Predictions of a model fitted to DFT for known or invented materials

| Formula | Symmetry | Case | Method | r2SCAN-BTE orientationally averaged lattice thermal conductivity at 300 K in the isotopically pure limit [W m-1 K-1] |
|---|---|---|---|---|
| As1 K3 Se4 | R3c | - | ML-r2SCAN+rVV10 | 0.37 |
| Np1 Rb2 Se4 Sn1 | P2/m | temperature: 300 | ML-r2SCAN+rVV10 | 1.17 |